{"compound": "SrTiO3/La0.5Bi0.5InO3 on BiSc0.75Lu0.25O3(001)", "method": "an ML model of a dielectric-dependent hybrid + spin-orbit coupling", "remark": "this method failed a lab check", "conduction band offset E_c(La0.5Bi0.5InO3) − E_c(SrTiO3) [eV]": 1.05}
{"compound": "FeVW4Se12", "space_group": "Cmc21", "method": "an ML model of an optimally tuned hybrid with spin-orbit coupling", "estimated band gap [eV]": 0.89}